However they are worded, all statements below give machine-learned estimates of the named method's results, not calculations or measurements. Some random noise has been added.

ML-estimated HSE06 puts the binding energy for Ta at a site normally held by Si paired with the As-on-N substitution at nearest-neighbour distance in Si3N4 (P63/m) (remark: all defects neutral) at 0.0 eV.
Result for the Bi_N substitutional defect and Sb on the B sublattice in adjacent positions in the BN (P63/mmc) lattice, ML-estimated HSE06 level, binding energy (separated minus paired, all defects neutral): 2.1 eV.
What does ML-estimated HSE06 give for the neutral-pair binding energy of an interstitial Ag atom with one Hf atom in an interstitial position as its nearest neighbour in InGaAs2 (P-4m2)? about 0.26 eV.
Modelling a single Si vacancy paired with Pd at a site normally held by Si at nearest-neighbour distance in β-Si3N4 with ML-estimated HSE06, one finds that the binding energy (drop in energy from two distant neutral defects to one neutral pair) is about 3.6 eV.
With exchange and correlation described by ML-estimated HSE06, the pair binding strength (energy by which the neutral pair lies below its separate neutral constituents) for Cr substituting for Ge adjacent to a single Si atom replacing O in rutile GeO2 is about 0.2 eV.
